Estimates from a network trained on simulations for possibly hypothetical materials (not calculations).

[ML-r2SCAN] Ba2GaSi3Bi2 in Pm, monoclinic: elastic stiffness C66 = 24.5 GPa
[ML-r²SCAN+U] calcium manganese chromium oxide CaMnCrO4 in I-4m2, tetragonal: elastic stiffness C66 = 62.9 GPa